Estimates, from a fitted model

ML-estimated energy gap [eV]
YH0.2S0.014O1.386, 4.9
CrSe0.02Te0.98S4, 1.1
Cs0.2K1.8S4Zn3, 3.7
Fe4Os6F19, 2.4
LaIS, 3.5
MnZnS2, 3.4
Ba3AuSe4Cl, 1.6
Tb2SnO4, 3.0
SiGeO3, 4.4
MnAsO3, 3.5
SmNbSe0.08O3.92, 4.3
Fe0.94Sc0.06F2, 5.5
Bi0.94Nd0.06CoO3 [P4mm], 1.8
Cs3InAs2, 1.1
Ge0.1Te0.2Pb0.8Se0.9, 0.46
Cu2GeS2.48Se0.52 [Cc, monoclinic], 1.5
La4Ge3H4Se6O8, 3.0
Li3.8Na0.2HgSe4HO0.5, 1.8
Cs2WO0.46Cl5.54, 1.3
Cs0.52Rb0.48SnI3, 1.4
Cu3SI3Br, 1.9
Al0.9Ga0.1Sb [F-43m, cubic], 1.5
BaTl4I6, 2.8
ReSeO [P-1, triclinic], 1.0
AgTmS2 [R-3m, rhombohedral], 2.6
MnGe2Se4, 1.4
HgIn1.7Al0.3Te4, 1.1
Rb2La4GeO9, 4.8
Pr3Ta5O17, 3.8
Na2MgSn2Se6, 2.2
In0.2Ga0.8Ag1.75Sb5.75Se11, 1.0
Na0.7BeAg0.3PO4, 5.0